formula; symmetry; case; theory; remark; result
HfGa3 on β-Ga2O3(100); -; -; ML-DFT (r2SCAN); -; interface energy E_int -0.31 J m⁻²
HfMg₃SN₃; No. 221; (100) face; ML-RPBE; -; ΔE_H (RPBE) -1.22 eV
PdBi₂–1L WSSe (Se side down) interface; -; -; ML-r2SCAN+rVV10; -; work of separation without relaxation 0.33 J m⁻²
Mg2Rh; Fm-3m; -; ML-DFT (r2SCAN); -; bulk elastic modulus 81 GPa
HgZnS₂; No. 31; La-on-Hg substitution; ML-r2SCAN with HSE06 band edges; further charges may be stable; trap level E_t − E_v (0/+) 1.47 eV
Sr₆Mg₃Zn₃As₈; No. 8; -; ML-DFT (r2SCAN); -; modulus of rigidity (G) 33.3 GPa
B₆Co₆Fe₈₈ glass; -; -; ML-DFT (r2SCAN); a learned potential made the glass; formation energy 0.09 eV/atom
Ta₃Ni₄Si₄; No. 71; (121) face; ML-RPBE; -; ΔE_O (RPBE) -1.37 eV
PdPtTe; No. 20; -; ML-PBEsol+SOC; -; electrical resistivity at 300 K 31.9 uOhm cm
Rb₂CrTiO₄; No. 62; -; ML-r2SCAN+U; -; m_e* 4.4 m0
Sc₂B₃N₅; No. 4; H-on-N substitution; ML-r2SCAN with HSE06 band edges; further charges may be stable; trap level E_t − E_v (0/+) 2.14 eV
CrFe7Al4; P-3m1; (10-12) surface; ML-DFT (r2SCAN); -; surface energy 2.09 J m⁻²
LiBaV₂Si₄O₁₂; No. 11; neutral vacant Si site, Si-rich limit; ML-DFT (r2SCAN); -; ΔE_f 3.44 eV
amorphous In76Te19Zn5 oxide; -; -; ML-DFT (r2SCAN); a learned potential made the glass; zero-frequency dielectric constant 16.7
Ba₂Rh₄SnSb₃; No. 115; -; ML-DFT (r2SCAN); -; bulk elastic modulus 95 GPa
TiIrO₄; No. 13; (121) face; ML-DFT (r2SCAN); -; electron work function 5.83 eV
Fe₃Si contact on β-Ga₂O₃(001); -; -; ML-DFT (r2SCAN); -; interface energy E_int 2.34 J m⁻²
Co3Fe on amorphous Al2O3; -; -; ML-DFT (r2SCAN); "a learned potential made the glass; this method failed a lab check"; effective metal work function 4.43 eV
CoAl(110) in contact with Ti-terminated PbTiO₃(100); -; -; ML-r2SCAN+rVV10 with HSE06 band edges; -; electron barrier height 0.62 eV
SrZnSe2; Pna21; Se on Zn's site, in the growth that favours it most; ML-r2SCAN+rVV10 with HSE06 band edges; further charges may be stable; formation energy for E_F in the middle of the band gap 1.21 eV
SrSnO3/SrZr0.25Ge0.75O3 on KTaO3(001); -; -; an ML model of a dielectric-dependent hybrid+SOC; this method failed a lab check; valence-band edge of SrSnO₃ above that of SrZr₀.₂₅Ge₀.₇₅O₃ -0.77 eV
Ir(001) in contact with YOF(0001); -; -; ML-r2SCAN+rVV10 with HSE06 band edges; -; electron barrier height 4.03 eV
amorphous Si54Mg39Y7 oxide; -; -; ML-DFT (r2SCAN); a learned potential made the glass; formation energy -3.00 eV/atom
Mg24ZnHg9Ru2S36; P1; (211) surface; ML-r2SCAN+rVV10; -; surface energy 0.69 J m⁻²
Mg₀.₃₇₅Zn₀.₆₂₅S/Ga₀.₃₁₂₅Al₀.₆₈₇₅As heterojunction on a (110) Ge substrate; -; -; ML-HSE06+SOC; this method failed a lab check; valence-band edge of Zn₀.₆₂₅Mg₀.₃₇₅S above that of Al₀.₆₈₇₅Ga₀.₃₁₂₅As -1.66 eV
CdSe; P63mc; Li on Cd's site; ML-DD-RSH-CAM; further charges may be stable; trap level E_t − E_v (0/+) 0.12 eV
Cu₂ZnGeS₄; No. 59; neutral vacant Zn site, Zn-rich limit; ML-DFT (r2SCAN); -; ΔE_f 1.97 eV
amorphous Ni54Zr46 at 2.539 g/cm³; -; -; ML-r2SCAN+rVV10; a learned potential made the glass; Young's modulus of elasticity 108 GPa
monolayer SnS2 on Zn(10-10); -; -; ML-r2SCAN+rVV10; -; work of separation without relaxation 0.54 J m⁻²
Mo₂N(101) [I4₁/amd] on a Cu(110) [Fm3̄m] substrate, coincidence cell 4; -; -; ML-r2SCAN+rVV10; this method failed a lab check; work of separation 4.01 J m⁻²
F-doped Ag at 850 K; -; -; ML-DFT (r2SCAN); -; free energy of solute segregation to grain boundaries -0.58 eV
amorphous Sb21Ge9Se54Te16; -; -; ML-r2SCAN with HSE06's shift; "a learned potential made the glass; this method failed a lab check"; predicted E_g (Tauc) 1.20 eV